Estimates, from a fitted model

# ML-estimated bandgap [eV]; ML-estimated thermal conductivity [W m⁻¹ K⁻¹]
olivine iron thiogermanate is 1.09 2.17
Cs2LiPrBr6 is 5.56 0.422
Cs3Bi1.1Au0.9Cl9 is 1.92 0.367
CsBiSeO is 1.43 0.60
Cmce P0.7Al0.3 is 1.31 6.9
K3Sb2FSe11 is 1.79 0.61
TiSnTe4 is 0.10 1.02
copper(I) tetrathiomolybdate (Cu2MoS4) is 1.72 5.00
RbYSe2 is 3.23 2.42
TlSb0.92S2P0.08 is 1.84 0.73
CuTi0.36Sn1.64S4 is 0.83 1.00
K3CrClO4 is 3.02 1.37
NiO0.6F0.4 is 3.71 13.7
K0.92Ag0.08SmS2 is 3.11 1.74
K3Ga5CoSe10 is 2.01 1.17
tetragonal RbCa2Nb0.69Ta2.31O10 (No. 123) is 3.68 1.76
Li2ZnSiS4 is 3.96 3.76
LiTlO2 is 2.40 3.91
Be2SnSiP4 is 1.79 20.9
K2CoO2 is 2.34 2.14
CsCu2LiO3 is 1.54 2.19
Na2Nb2SeO8 is 3.71 1.24
Yb1.96Ce0.04S12P7 is 1.67 1.90
LaSe0.3S1.7 is 2.04 1.31
Mn4Ta1.96P0.04O9 is 3.51 3.14
SnP2Se6 is 1.64 1.39
BaSrNiWO6 is 3.13 2.58
CeOSb0.99Nd0.01Se2 is 0.59 0.76
SrCaSi0.97Ba0.03S4 is 3.90 1.34
H9Ga2Y2Cl is 3.65 2.04
LiAs3PbSe6 is 1.26 0.61
Ag0.03Li1.97O is 5.14 11.1